Surrogate-model predictions

crystal; method; remark; result
TiIr₃(100) [Pm3̄m] on top of platinum(II) sulfide (101) [P4₂/mmc]; ML-r2SCAN+rVV10; this method failed a lab check: work of separation; separation work 3.27 J/m2
strontium zirconate (101) [Pnma] on top of BaZrN₂(001) [P4/nmm]; ML-r2SCAN+rVV10; -; separation work 2.67 J/m2
molybdenum diboride (101̄4) [R3̄m] on top of lutetium niobate (110) [C2/c]; ML-r2SCAN+rVV10; this method failed a lab check: work of separation; separation work 1.02 J/m2
Bi₂Al₄O₉(010) [Pbam] on top of Bi₂In₄S₉(001) [P2₁/m]; ML-r2SCAN+rVV10; -; separation work 0.4 J/m2
titanium disilicide (010) [Cmcm] on top of hafnium dihydride (112) [I4/mmm]; ML-r2SCAN+rVV10; -; separation work 2.69 J/m2
P-31m Ta2N(0001) on Pnma GdAlO3(110); ML-r2SCAN+rVV10; this method failed a lab check: work of separation; separation work 2.33 J/m2
NdHg(110) [Pm3̄m] on top of titanium monoxide (201̄) [C2/m]; ML-r2SCAN+rVV10; -; separation work 2 J/m2
nickel monoboride (111) [Cmcm] on top of TaNi₃(001) [Pmmn]; ML-r2SCAN+rVV10; -; separation work 4.12 J/m2
silver(111) [Fm3̄m] on top of YRh₂(111) [Fd3̄m]; ML-r2SCAN+rVV10; -; separation work 2.35 J/m2
SrMg(100) [Pm3̄m] on top of tin(110) [I4₁/amd]; ML-r2SCAN+rVV10; -; separation work 1.86 J/m2
tungsten(100) [Im3̄m] on top of nickel disilicide (111) [Fm3̄m]; ML-r2SCAN+rVV10; -; separation work 4.8 J/m2
niobium carbide (100) [Fm3̄m] on top of Pd₃S(001) [Cmcm]; ML-r2SCAN+rVV10; -; separation work 2.2 J/m2
arsenic pentoxide (101) [P2₁2₁2₁] on top of SrMg₂Bi₂(0001) [P3̄m1]; ML-r2SCAN+rVV10; -; separation work 2.15 J/m2
HoHg(110) [Pm3̄m] on top of hafnium oxide (210) [Pca2₁]; ML-r2SCAN+rVV10; this method failed a lab check: work of separation; separation work 1.97 J/m2
PdCoO₂(0001) [R3̄m] on top of distrontium silicide (001) [Pnma]; ML-r2SCAN+rVV10; this method failed a lab check: work of separation; separation work 3.54 J/m2
P6/mmm YbSi2(10-11) on Pbam Ru5Si3(010); ML-r2SCAN+rVV10; -; separation work 3.61 J/m2
R-3m PdCoO2(0001) on I4/mcm Mo5Si3(101); ML-r2SCAN+rVV10; -; separation work 5.46 J/m2
copper zinc germanium sulfide (110) [I4̄2m] on top of SrZrN₂(101̄4) [R3̄m]; ML-r2SCAN+rVV10; -; separation work 1.05 J/m2
P63/m Ca5P3O12F(0001) on P-3m1 BaMg2Bi2(0001); ML-r2SCAN+rVV10; -; separation work 0.91 J/m2
LiZn(111) [Fd3̄m] on top of gallium oxide (0001) [R3̄c]; ML-r2SCAN+rVV10; this method failed a lab check: work of separation; separation work 2.11 J/m2
ruthenium(0001)–Y-terminated yttrium diboride (112̄1) (aluminium diboride structure) interface; ML-r2SCAN+rVV10; this method has passed no lab check, and failed one on pairs that react; ideal work of separation (W_sep) 3.06 J/m2
Co₂FeSi(100) [Fm3̄m] on top of Ti₈C₅(011̄2) [R3̄m]; ML-r2SCAN+rVV10; -; separation work 4.28 J/m2
Fm-3m Pd(110) on Pa-3 CuS2(110); ML-r2SCAN+rVV10; -; separation work 2.79 J/m2
Ti₅Te₄(110) [I4/m] on top of dicalcium germanide (001) [Pnma]; ML-r2SCAN+rVV10; this method failed a lab check: work of separation; separation work 0.78 J/m2